Estimated by a model fitted to DFT

Q: What does ML-estimated r2SCAN+rVV10 give for a Nb3Te(110)/La2Hf2O7(110) junction (remark: this method failed a lab check: work of separation)?
A: The work of separation is 1.4 J/m².

Q: What does ML-estimated r2SCAN+rVV10 give for a Co2AlSi2(0001)/CaF2(111) junction (remark: this method failed a lab check: work of separation)?
A: The work of separation is 0.6 J/m².

Task: estimate the ML-estimated r2SCAN+rVV10 result for a TiSi(110)/Ca2Sn(100) junction (remark: this method failed a lab check: work of separation).
Answer: work of separation 1.5 J/m²

Task: estimate the ML-estimated r2SCAN+rVV10 result for a TiO2(101) (I41/amd)/DyCl3(001) junction.
Answer: work of separation 0.3 J/m²

Task: estimate the ML-estimated r2SCAN+rVV10 result for a TiAlN2(001) [rock salt (100)]/FeSe2(001) junction (remark: this method failed a lab check: work of separation).
Answer: work of separation 2 J/m²

Q: What does ML-estimated r2SCAN+rVV10 give for a ScAs(100)/Al(111) junction?
A: The work of separation is 1.1 J/m².

Q: What does ML-estimated r2SCAN+rVV10 give for Pnma Ni2Si(100) on I-42d CuAlSe2(101) (remark: this method failed a lab check: work of separation)?
A: The work of separation is 1.6 J/m².

Q: What does ML-estimated r2SCAN+rVV10 give for Ca(111) bonded to ZrC(110) (rock salt structure) (remark: this method has passed no lab check, and failed one on pairs that react)?
A: The work of separation is 2.7 J/m².

Task: estimate the ML-estimated r2SCAN+rVV10 result for a ScGe2(010)/Ni3Sn4(001) junction.
Answer: work of separation 2.1 J/m²

Task: estimate the ML-estimated r2SCAN+rVV10 result for P63/mmc Ti2AlC(0001) on R-3m RbHoS2(11-20) (remark: this method failed a lab check: work of separation).
Answer: work of separation 1.7 J/m²

Task: estimate the ML-estimated r2SCAN+rVV10 result for Pm-3m HoRh(100) on P42/mnm MoO2(100).
Answer: work of separation 3 J/m²

Q: What does ML-estimated r2SCAN+rVV10 give for Fddd TiSi2(111) on R-3m Ba3Nb2O8(01-12) (remark: this method failed a lab check: work of separation)?
A: The work of separation is 0.8 J/m².

Task: estimate the ML-estimated r2SCAN+rVV10 result for CuZn(110) bonded to NaF(110) (rock salt structure) (remark: this method failed a lab check: a work of adhesion's change between two substrates).
Answer: work of separation 0.6 J/m²

Q: What does ML-estimated r2SCAN+rVV10 give for P6/mmm BaAg5(10-10) on R3c LiNbO3(11-20) (remark: this method failed a lab check: work of separation)?
A: The work of separation is 1.1 J/m².

Task: estimate the ML-estimated r2SCAN+rVV10 result for a Ta(100)/β-Co(111) junction.
Answer: work of separation 4.3 J/m²

Q: What does ML-estimated r2SCAN+rVV10 give for a NbP(001)/BaS3(100) junction (remark: this method failed a lab check: work of separation)?
A: The work of separation is 3.1 J/m².